These notes report only estimates from a machine-learned model of what the named methods would give, not calculations or measurements. Some random noise has been added.

Going by ML-estimated HSE06, the pair binding energy (neutral charge states, negative if unbound) for Si (Fd-3m) with Cd on a host lattice site sitting right next to Fe at an interstitial site should be 1.9 eV.
We report the ML-estimated r2SCAN impurity-modified work of separation for the Bi(0001)/MnP-type NiGe(011) stack with 1.50 ML of S between the layers (remark: not checked against measurements) as about 0.2 J/m².
Turning to a defect pair in Si with a substitutional Ba atom next to the Mn_i defect, the ML-estimated HSE06 defect binding energy (pair and separate parts all uncharged, positive means bound) amounts to 1.93 eV.
Checked the ML-estimated r2SCAN interfacial work of separation (both surfaces relaxed, impurity retained by the one that binds it more strongly) for Y2O3(110) (bixbyite structure) covered first with 1/3 ML of Ti and then with Pd(001) (remark: not checked against measurements) and got 1.3 J/m2.
For Sb(0001)/B-ended aluminium diboride-type ScB2(11-21) with 7.6e14 F atoms per square centimetre between film and substrate (remark: this method has passed no lab check, and failed one on pairs that react), ML-estimated r2SCAN+rVV10 gives the work of adhesion (energy per area to part the interface into relaxed surfaces, leaving the impurity where the energy is lower) as 0.3 J/m2.
The ML-estimated r2SCAN data give the interfacial work of separation (both surfaces relaxed, impurity retained by the one that binds it more strongly) for a layer of RuAl(110) on a substrate of ScB2(10-11) (aluminium diboride structure) with 2.4 atoms of F per square nanometre sandwiched between them (remark: not checked against measurements) as about 2.17 J/m2.
Modelling substitutional Cr on the Si site next to the Ru_i defect in SiGe with ML-estimated HSE06, one finds that the complex binding energy (sum of the two neutral formation energies minus that of the neutral pair) is 2.1 eV.
In this work, the complex binding energy (sum of the two neutral formation energies minus that of the neutral pair) for an interstitial vanadium atom immediately neighbouring an extra vanadium atom between lattice sites in bulk 2H-WS2 at the ML-estimated HSE06 level is about 1.6 eV.
For the interstitial detachment energy (cost of moving the added interstitial far from the cluster, all species neutral) for the vacancy-dopant cluster B2V in Si (Fd-3m) after capturing an extra Cu atom between lattice sites, the ML-estimated HSE06 value is 3.3 eV.
ML-estimated HSE06 neutral binding energy (referenced to the two isolated neutral defects, positive if pairing is favoured) for the nearest-neighbour configuration of a single Sb atom replacing In and F substituting for As in InGaAs2 (P-4m2): 1.1 eV.
In this work, the interface segregation energy (referenced to the dopant inside the semiconductor, negative if the best interface site attracts it) for the Nb3Rh/Si(110) heterointerface hosting one C atom in an interstitial position (remark: an idealized interface) at the ML-estimated r2SCAN level is -3.4 eV.
Entry for an interface holding H at an areal density of 13.3 nm^-2 between Zn(0001) and LiCl(001) (rock salt structure) (remark: this method failed a lab check: a work of adhesion's change between two substrates): ML-estimated r2SCAN+rVV10 relaxed film-substrate work of separation = about 0.32 J/m².
We report the ML-estimated r2SCAN interface segregation energy for interstitial Cr at the interface that SiGe(001) forms with Zn (remark: an idealized interface) as -1.2 eV.
Turning to the Sc_i defect where Ti meets SiGe(001) (remark: an idealized interface), the ML-estimated r2SCAN bulk-to-interface segregation energy amounts to -2.5 eV.
Density functional theory with ML-estimated r2SCAN+rVV10 puts the relaxed work of separation (impurity left on the energetically preferred surface) for the Pb(111)-on-Si-ended caesium chloride-type RuSi(111) interface carrying 7.8e14 C atoms per square centimetre (remark: this method has passed no lab check, and failed one on pairs that react) at 1.2 J/m².
The ML-estimated HSE06 data give the binding energy (neutral pair relative to its separate neutral parts, positive if bound) for a single Ru adatom directly beside C on the S sublattice in monolayer WS2 as about 2.8 eV.
The ML-estimated HSE06 functional places the pair dissociation energy (energy needed to split the neutral pair into isolated neutral defects) for the Co interstitial directly beside Br at a site normally held by Ge in germanium at 1.9 eV.
